A fitted model's guesses (not calculations):

Calculations on monoclinic WNiLa₂O₆ (P2₁/c, no. 14) with ML-HSE06 yield an E_form of -2.68 eV per atom.

Calculations on hexagonal SiNi₃Ge₁₀Pd₈ (P6₃/m, no. 176) with ML-r2SCAN yield an E_form of -0.32 eV per atom.